Estimated by a model fitted to DFT

According to ML-estimated HSE, the Se–P complex (SeAs–PGa) in zinc-blende gallium arsenide has a pair binding energy (positive means attraction) for EF at the VBM of -1.03 eV. According to estimated HSE, the Nb–Mg complex (NbSi–MgSi) in hafnon (hafnium silicate) has a pair binding energy (positive means attraction) for neutral pair from neutral constituents of 3.87 eV. At the estimated HSE level, the C–Sn complex (C_i–Sn_Ga) in β-gallium oxide [No. 12] shows a pair binding energy (positive means attraction) for neutral pair from neutral constituents of 0.07 eV. According to ML-predicted HSE, the Cu–Cl complex (Cu_i–Cl_As) in CuAu-type InGaAs2 (ordered alloy structure) has a pair binding energy (positive means attraction) for Cl_As^0 + Cu_i^+1 ⇌ (Cl_As-Cu_i)^+1 of 0.28 eV. According to estimated HSE, the vacancy–Ta complex (VAl–TaAl) in wurtzite aluminum nitride has a pair binding energy (positive means attraction) for EF at the CBM of 0.7 eV. At the ML-HSE level, the Ti–F complex (TiSn–FO) in rutile tin dioxide [No. 136] shows a pair binding energy (positive means attraction) for F_O^+1 + Ti_Sn^+1 ⇌ (F_O-Ti_Sn)^+2 of -0.03 eV. According to ML-HSE, the Si–P complex (SiB–PN) in cubic boron nitride has a pair binding energy (positive means attraction) for neutral pair from neutral constituents of 0.07 eV. According to surrogate HSE, the H–Co complex (H_i–Co_i) in cubic scandium oxide [No. 206] has a pair binding energy (positive means attraction) for Co_i^-1 + H_i^-1 ⇌ (Co_i-H_i)^-2 of 0.05 eV. At the estimated HSE level, Sc on Mg's site next to Se on O's site in MgO [Fm-3m] shows a pair binding energy (positive means attraction) for Sc_Mg^0 + Se_O^0 + e⁻ ⇌ (Sc_Mg-Se_O)^-1 of 0.5 eV. At the ML-HSE level, the Si–Be complex (SiLa–BeLa) in hexagonal lanthanum oxide shows a pair binding energy (positive means attraction) for Be_La^+2 + Si_La^+1 ⇌ (Be_La-Si_La)^+3 of 0.61 eV. According to ML-estimated HSE, As on O's site next to La on Hf's site in monoclinic HfO2 [P21/c] has a pair binding energy (positive means attraction) for EF at the CBM of -0.03 eV. According to estimated HSE, Mn on Sn's site next to Y on Sn's site in alpha-SnO [P4/nmm] has a pair binding energy (positive means attraction) for Mn_Sn^0 + Y_Sn^+1 ⇌ (Mn_Sn-Y_Sn)^+1 of 0.23 eV. According to ML-predicted HSE, F on O's site next to Ta on Al's site in α-Al2O3 [R-3c] has a pair binding energy (positive means attraction) for F_O^+1 + Ta_Al^-1 ⇌ (F_O-Ta_Al)^0 of 1.11 eV. At the surrogate HSE level, the W–Re complex (WIn–ReGa) in monoclinic IGZO [No. 10] (ordered alloy structure) shows a pair binding energy (positive means attraction) for Re_Ga^+3 + W_In^+3 ⇌ (Re_Ga-W_In)^+6 of -2.11 eV. At the estimated HSE level, the Se–Bi complex (SeC–BiSi) in 4H-silicon carbide shows a pair binding energy (positive means attraction) for neutral pair from neutral constituents of 1.48 eV. According to estimated HSE, the Re–C complex (ReSi–CN) in orthorhombic disilicon dinitride oxide [No. 36] has a pair binding energy (positive means attraction) for neutral pair from neutral constituents of 2.05 eV.